Rough figures, taken from calculations and perturbed at random

As on Si's site next to a vacancy of Si in zinc-blende SiGe (space group F-43m) (an ordered alloy) was studied in approximate HSE06 (remark: As_Si–v_Si(-3) can rearrange into a lower defect), where its binding energy (positive if they attract) (As_Si(+1) + v_Si(-3) + e⁻ → As_Si–v_Si(-3)) equals 1.43 eV.